# Learned estimates of DFT results for real and hypothetical materials (not first-principles results)

At the ML-r²SCAN with HSE06's shift level, amorphous tin silicon tantalum oxide (Sn0.71Si0.16Ta0.13O2.065) (remark: a learned potential made the glass; this method failed a lab check) shows an estimated optical band gap (Tauc) of 3.13 eV.
At the ML-r²SCAN with HSE06's shift level, amorphous silicon yttrium tungsten zinc oxide (Si0.39Y0.23W0.22Zn0.16O1.945) (remark: a learned potential made the glass; this method failed a lab check) shows an estimated optical band gap (Tauc) of 4.58 eV.
At the ML-r²SCAN with HSE06's shift level, amorphous Ta48Zr25Ti18La9 oxide (remark: a learned potential made the glass; this method failed a lab check) shows an estimated optical band gap (Tauc) of 4.49 eV.
At the ML-r²SCAN with HSE06's shift level, amorphous Si10As5Te52S33 (remark: a learned potential made the glass; this method failed a lab check) shows an estimated optical band gap (Tauc) of 0.74 eV.
At the ML-r²SCAN with HSE06's shift level, amorphous Y49Hf38Al13 oxynitride with 47% N (remark: a learned potential made the glass; this method failed a lab check) shows an estimated optical band gap (Tauc) of 3.39 eV.
At the ML-r²SCAN with HSE06's shift level, amorphous SiSrBON (29.5 at.% Si, 9.4 at.% Sr, 3.8 at.% B, 23.5 at.% O and 33.8 at.% N) (remark: a learned potential made the glass; this method failed a lab check) shows an estimated optical band gap (Tauc) of 4.73 eV.
At the ML-r²SCAN with HSE06's shift level, amorphous aluminum magnesium strontium oxide (Al0.42Mg0.36Sr0.22O1.21) (remark: a learned potential made the glass; this method failed a lab check) shows an estimated optical band gap (Tauc) of 4.80 eV.
At the ML-r²SCAN with HSE06's shift level, amorphous Sn-As-Te-In (32 at.% As, 18 at.% Te and 6 at.% In, balance Sn) (remark: a learned potential made the glass; this method failed a lab check) shows an estimated optical band gap (Tauc) of 0.27 eV.
At the ML-r²SCAN with HSE06's shift level, amorphous lanthanum titanium oxide (La0.83Ti0.17O1.585) (remark: a learned potential made the glass; this method failed a lab check) shows an estimated optical band gap (Tauc) of 4.68 eV.
According to ML-r²SCAN with HSE06's shift, amorphous SiZrON (35.2 at.% Si, 6.2 at.% Zr, 10 at.% O and 48.6 at.% N) (remark: a learned potential made the glass; this method failed a lab check) has an estimated optical band gap (Tauc) of 3.54 eV.
According to ML-r²SCAN with HSE06's shift, amorphous Se-Te-Zr (25 at.% Te and 10 at.% Zr, balance Se) (remark: a learned potential made the glass; this method failed a lab check) has an estimated optical band gap (Tauc) of 1.04 eV.
According to ML-r²SCAN with HSE06's shift, amorphous SiBaBON (32.6 at.% Si, 4.8 at.% Ba, 2.4 at.% B, 33.7 at.% O and 26.5 at.% N) (remark: a learned potential made the glass; this method failed a lab check) has an estimated optical band gap (Tauc) of 5.02 eV.
According to ML-r²SCAN with HSE06's shift, amorphous Si44Sr28Al15Li13 oxide (remark: a learned potential made the glass; this method failed a lab check) has an estimated optical band gap (Tauc) of 6.12 eV.
At the ML-r²SCAN with HSE06's shift level, amorphous Hf-Ti-Si-Zr-O (cation ratio Hf:Ti:Si:Zr = 61:24:8:7) (remark: a learned potential made the glass; this method failed a lab check) shows an estimated optical band gap (Tauc) of 4.36 eV.
According to ML-r²SCAN with HSE06's shift, amorphous zirconium barium germanium oxide (Zr0.66Ba0.19Ge0.15O1.81) (remark: a learned potential made the glass; this method failed a lab check) has an estimated optical band gap (Tauc) of 5.26 eV.
At the ML-r²SCAN with HSE06's shift level, amorphous Si-Te-Se-Zn (26 at.% Te, 20 at.% Se and 16 at.% Zn, balance Si) (remark: a learned potential made the glass; this method failed a lab check) shows an estimated optical band gap (Tauc) of 1.43 eV.